Estimates, from a fitted model

Table. ML-estimated Debye temperature [K].
TaNbVPIn = 306
Ho11.7RuAl1.3 (P63/mmc, no. 194) = 197
Mo4ZrLa2O15 = 342
InSiMo = 398
Zr2Co0.16Fe0.84 = 255
In2SiSe = 237
MgY2S4 = 311
CsMg2AsSe4 = 181
Nb5Ge2O = 368
Re7La3 = 174
SiMo5P2 (I4/mcm) = 460
Ti4Mn2O = 453
Ba0.89Ir3.6Pd0.4P12 = 393
InRh6Hf = 339
Ti5AlTl2 = 302
Co2CsAs2 (I4/mmm, no. 139) = 246